Q: What does ML-r2SCAN+rVV10 give for non-crystalline ZnO-Al₂O₃-Ga₂O₃ (molar ratio 93.6:3.7:2.7) (remark: a learned potential made the glass)?
A: The formation energy is -1.70 eV/atom.

Task: estimate the ML-r2SCAN meta-GGA result for amorphous Co39B25Fe36 (remark: a learned potential made the glass).
Answer: formation energy -0.01 eV/atom

Task: estimate the ML-r2SCAN+rVV10 result for non-crystalline K₀.₄Si₀.₃₄Ta₀.₂₆O₁.₀₉N₀.₂₉ (remark: a learned potential made the glass).
Answer: formation energy -2.43 eV/atom

Task: estimate the ML-r2SCAN+rVV10 result for amorphous As30Ge29Te32Se9 (remark: a learned potential made the glass).
Answer: formation energy 0.05 eV/atom

Task: estimate the ML-r2SCAN+rVV10 result for amorphous Zr75Al25 oxide (remark: a learned potential made the glass).
Answer: formation energy -3.57 eV/atom

Q: What does ML-r2SCAN+rVV10 give for amorphous Hf56Ta33Ni11 oxide (remark: a learned potential made the glass)?
A: The formation energy is -3.35 eV/atom.

Task: estimate the ML-r2SCAN+rVV10 result for non-crystalline Si₀.₉₄Y₀.₀₆O₀.₅₇N₀.₉₃ (remark: a learned potential made the glass).
Answer: formation energy -1.75 eV/atom

Task: estimate the ML-r2SCAN+rVV10 result for amorphous Si49C33Ba18 oxide (remark: a learned potential made the glass).
Answer: formation energy -2.83 eV/atom